Note: every value here is a machine-learned estimate of the named method's result; none was calculated or measured. Some random noise has been added.

Method: ML-predicted hybrid DFT (HSE06); property: E_bind (> 0 is attractive) for neutral defects; structure: titanium on a lattice site neighboring the carbon interstitial in diamond-cubic germanium; value: about 2.18 eV.
For a single Pt interstitial bound to the Sb3V complex in elemental silicon-I, we find the ML-predicted hybrid DFT (HSE06) trap binding energy (last interstitial only, all species neutral, positive if trapped) to be about 2.5 eV.
As for the complex formed when the Al interstitial joins the vacancy-dopant cluster BeV in diamond cubic silicon, the attachment energy (one extra neutral interstitial joining a neutral cluster, positive if bound) with ML-predicted hybrid DFT (HSE06) comes out at 5.0 eV.
The ML-predicted hybrid DFT (HSE06) sequential binding energy (energy with which the preformed neutral cluster holds one further neutral interstitial) for the defect in α-Ge made by adding a single Ta interstitial to a vacancy decorated with four Zn on adjacent substitutional sites is 2.7 eV.
In ML-predicted hybrid DFT (HSE06), the incremental binding energy (separate cluster and interstitial minus the combined complex, all neutral) associated with the Bi4V complex in diamond cubic Si (Fd-3m) after capturing one Hf atom in an interstitial position is 0.77 eV.
For a vacancy decorated with two Zn and two B on adjacent substitutional sites in Ge (germanium) (remark: all defects neutral), we find the ML-predicted hybrid DFT (HSE06) total vacancy-dopant binding energy to be about 1.94 eV.
For a W_{Si}-Ge_{Si} pair in Si, the ML-predicted hybrid DFT (HSE06) pairing energy for neutral defects (> 0 is attractive) is about 0.3 eV.
For an Au interstitial complexed with a H interstitial (Auᵢ–Hᵢ) in zinc-blende SiGe (F4̄3m, No. 216, an ordered alloy), we find the ML-predicted hybrid DFT (HSE06) complex binding energy for neutral pair from neutral constituents (positive means attraction) to be about 1.29 eV.
If you need the Eb for neutral pair from neutral constituents (positive if bound) for Na(Si)-As(Si) in diamond cubic silicon (Fd-3m), ML-predicted hybrid DFT (HSE06) gives about 2.17 eV.
For Hf<sub>i</sub>-Zn<sub>i</sub> in α-germanium, we find the ML-predicted hybrid DFT (HSE06) binding energy (positive if they attract) (between neutral defects) to be about 1.4 eV.
ML-predicted hybrid DFT (HSE06) puts the total neutral-cluster binding energy for the dopant-decorated vacancy Ge3BiV in Si-I at 3.66 eV.
The ML-predicted hybrid DFT (HSE06) number for the interstitial trapping energy (energy before capture minus energy after, neutral charge states throughout) of a single Au interstitial added to a vacancy decorated with four Sn on adjacent substitutional sites in elemental silicon is 2.69 eV.
Within the ML-predicted hybrid DFT (HSE06) approximation, the overall cluster binding energy (all species neutral, positive when more stable than the fully separated parts) for a complex of one vacancy and one Bi and two B on adjoining lattice sites in diamond-cubic germanium (Fd-3m) takes the value 1.90 eV.
